Machine-learning estimates for known or invented materials (not simulated directly)

an ML model of a dielectric-dependent hybrid + spin-orbit coupling run on AgNbO3/BiScO3 on NaNbO3(001) (remark: this method failed a lab check) finished: valence-band edge of AgNbO3 above that of BiScO3 = 0.03 eV
an ML model of a dielectric-dependent hybrid + spin-orbit coupling run on AgTa0.75Nb0.25O3/KTaO3 on Ca0.5Pb0.5Zr0.5Ge0.5O3(001) (remark: this method failed a lab check) finished: valence-band edge of AgTa0.75Nb0.25O3 above that of KTaO3 = 0.74 eV